Machine-learning estimates (not simulated directly)

ML-r2SCAN+rVV10 with HSE06 band edges gives a missing Cr atom (v_Cr) in chromic anhydride (CrO3) (space group Ama2) (remark: further charges may be stable) an acceptor ionization energy (0/-) of 2.32 eV.
ML-r2SCAN gives Lu2Zr5Cr5Si8 (space group Amm2) a ħω_p (r²SCAN) of 1.54 eV.
ML-r2SCAN with HSE06 band edges gives Sc on Sb's site in Y3Cu3Sb4 (space group I-43d) (in the growth that favours it most) (remark: further charges may be stable) a midgap formation energy of 3.30 eV.
ML-RPBE gives the (11-21) surface of Na3Ti8B18 (space group P-6m2) a ΔE_H (RPBE) of -0.93 eV.
ML-r2SCAN predicts that Be10GaP3(10-13) (space group P-3m1) has a meta-GGA (r2SCAN) adsorption energy for *Cl of -1.86 eV.
ML-HSE06 gives C14H20N4O (space group Cmm2) a predicted Eg of 4.41 eV.
ML-r2SCAN+rVV10 with HSE06 band edges predicts that the P63/mmc PtSn(10-10)/R-3m NaInSe2(01-12) contact (remark: this method failed a lab check) has an n-type SBH of 0.20 eV.
ML-r2SCAN+rVV10 gives ML PtS2 in contact with As(0001) an unrelaxed work of separation W_sep of 0.28 J/m2.
ML-r2SCAN+rVV10 gives RbAgHgSe2 (space group C2/m) a predicted Eg of 0.31 eV.
ML-r2SCAN predicts that Ga2O2(CN2) (space group Cmce) has a predicted Eg of 3.02 eV.
ML-r2SCAN gives the (100) surface of Sr3YCd2Al2O10 (space group P21) a work function φ of 5.37 eV.
ML-r2SCAN gives TaNi2B (space group Cmcm) a formation energy from the elements of -0.48 eV/atom.
ML-r2SCAN gives AlCr8Sn3(1 1 0) (space group Fm-3m) a surface energy of 1.31 J/m2.
ML-RPBE gives Cu12YAs3(01-12) (space group R-3) a ΔE_H (RPBE) of -0.33 eV.
ML-r2SCAN gives WCoB(1 1 0) (space group Pmma) a work function φ of 4.74 eV.
ML-r2SCAN gives BeAlH5 (space group Pmc21) a predicted Eg of 4.06 eV.
ML-r2SCAN with hybrid band edges gives ZrxSi1−xO2 (x = 0.9)/InAlAs2 (remark: a learned potential made the glass; this method failed a lab check) an Ec(Zr0.9Si0.1O2) - Ec(InAlAs2) of 1.43 eV.
an ML model of a dielectric-dependent hybrid + SOC gives the SrZrO3/KxAg1−xNbO3 (x = 0.5) heterojunction, pseudomorphic on Ba0.5Sr0.5ZrO3(001) (remark: this method failed a lab check) an Ev(SrZrO3) - Ev(K0.5Ag0.5NbO3) of -0.92 eV.
ML-r2SCAN gives Ra2MgWO6 (space group Fm-3m) a me* of 1.23 m0.
ML-r2SCAN+rVV10 predicts that a-Lu0.53Ta0.47Ox (remark: a learned potential made the glass) has a formation energy per atom of -3.44 eV/atom.
ML-r2SCAN predicts that Ba3Fe4Cu2O10 (space group Cm) has a formation energy from the elements of -1.96 eV/atom.
ML-r2SCAN+rVV10 gives Rb2VAgSn3Se4S3 (space group R3m) (T = 300 K) an isotopically pure lattice thermal conductivity of 0.43 W m-1 K-1.
ML-r2SCAN predicts that Al2O3 with a crystalline Mo3HfN4 overlayer (remark: a learned potential made the glass) has an unrelaxed work of separation of 1.67 J/m2.
ML-r2SCAN with HSE06 band edges predicts that the ScPd2Ga/AlGaN2(0001) contact (remark: this method failed a lab check) has an n-type SBH of 1.84 eV.